Within ML-r2SCAN+D3, glassy Ge5Si7As31Se43S14 (at.%) (remark: a learned potential made the glass) is found to have a predicted electronic gap not counting tail states of 1.86 eV. amorphous Al62Si31Y7 oxynitride with 22% N was studied in ML-r2SCAN (remark: a learned potential made the glass), where its predicted E_g including tail states equals 3.51 eV. amorphous Sc58La25Al17 oxide was studied in ML-HSE06 (remark: a learned potential made the glass), where its predicted E_g including tail states equals 5.11 eV. glassy Ge4Si22Sb12Te62 (at.%) was studied in ML-HSE06 (remark: a learned potential made the glass), where its predicted electronic gap not counting tail states equals 1.56 eV. Within ML-HSE06, amorphous As11Ta11Te68Se10 (remark: a learned potential made the glass) is found to have a predicted electronic gap not counting tail states of 1.33 eV. glassy (La2O3)0.301(SiO2)0.529(Y2O3)0.169 was studied in ML-HSE06 (remark: a learned potential made the glass), where its predicted E_g including tail states equals 5.52 eV. glassy (SiO2)0.667(Y2O3)0.3(Sc2O3)0.033 was studied in ML-r2SCAN (remark: a learned potential made the glass), where its predicted E_g including tail states equals 4.63 eV. Within ML-r2SCAN+D3, amorphous As12Sb88 (remark: a learned potential made the glass) is found to have a predicted electronic gap not counting tail states of 1.06 eV. glassy Si0.42Y0.3Al0.28O0.93N0.52 was studied in ML-r2SCAN (remark: a learned potential made the glass), where its predicted E_g including tail states equals 3.43 eV. Within ML-r2SCAN+D3, glassy As29S71 (at.%) (remark: a learned potential made the glass) is found to have a predicted electronic gap not counting tail states of 2.15 eV. glassy Ge30Si7As8Te47Se8 (at.%) was studied in ML-HSE06 (remark: a learned potential made the glass), where its predicted electronic gap not counting tail states equals 1.41 eV. glassy As8Se10S82 (at.%) was studied in ML-HSE06 (remark: a learned potential made the glass), where its predicted electronic gap not counting tail states equals 3.02 eV. Within ML-r2SCAN, glassy (Ta2O5)0.31(SiO2)0.592(Y2O3)0.099 (remark: a learned potential made the glass) is found to have a predicted E_g including tail states of 3.92 eV. glassy (SiO2)0.609(Al2O3)0.285(Y2O3)0.04(SrO)0.066 was studied in ML-HSE06 (remark: a learned potential made the glass), where its predicted E_g including tail states equals 5.62 eV. glassy La0.67Ti0.33O1.36N0.2 was studied in ML-HSE06 (remark: a learned potential made the glass), where its predicted E_g including tail states equals 3.95 eV. amorphous Si67Ta24Ti9 oxynitride with 40% N was studied in ML-r2SCAN (remark: a learned potential made the glass), where its predicted E_g including tail states equals 2.12 eV.